Estimated by a model fitted to DFT

With surrogate HSE06, we obtain for the nearest-neighbour configuration of the Sb_C substitutional defect and substitutional P on the C site in diamond (remark: shallow levels aren't counted) a E_C − ε(+2/+1) of 2.32 eV.
With ML-predicted HSE06, we obtain for the nearest-neighbour pair of W substituting for Zr and one C atom in place of a host O atom in monoclinic ZrO2 a neutral-state association energy of 3.4 eV.
With estimated HSE06, we obtain for a complex of a Cl interstitial and a Ni atom at an interstitial site in diamond cubic Si a pair binding energy at total charge +1 of 0.27 eV.
Calculations on a complex of N on the Si site and Se on the Si site in 3C-SiC with ML-predicted HSE06 (remark: shallow levels aren't counted) yield a E_C − ε(+3/+2) of 1.4 eV.
Calculations on a single Zr atom replacing Ga paired with Na at a site normally held by Ga at nearest-neighbour distance in beta-Ga2O3 (space group C2/m) with estimated HSE06 yield a neutral complex dissociation energy of 3.72 eV.
Calculations on the Ag_Hf-N_O complex in monoclinic HfO2 with surrogate HSE06 (remark: shallow levels aren't counted) yield a +3/+2 thermodynamic level (from VBM) of 0.96 eV.
Calculations on As on Ga's site next to Zn on Ga's site in wurtzite GaN with estimated HSE06 (remark: shallow levels aren't counted) yield a +1/-1 level, VBM-referenced of 2.96 eV.
With surrogate HSE06, we obtain for the 1NN complex of Si occupying one Zr site with one Al atom in place of a host Hf atom in HfZrO4 (space group Pc) (an ordered alloy) a complex binding energy for total charge 0 of 0.64 eV.
With ML-HSE06, we obtain for the Cu_Al-Fe_Al pair in α-Al2O3 a Fermi-level-dependent binding energy at mid-gap of 0.36 eV.